crystal & space group & theory & electron effective mass along c [mₑ] \\
\hline
Al3Po3W2NCl12 & P-1 & ML-r2SCAN+rVV10 & 3.6 \\
Cs2ReBr2Cl4 & I4/mmm & ML-r2SCAN+rVV10 & 4.9 \\
Ba3SeS2 & Immm & ML-r2SCAN+rVV10 & 0.45 \\
C8H10N4O2 & P21/c & ML-r2SCAN+rVV10 & 3.5 \\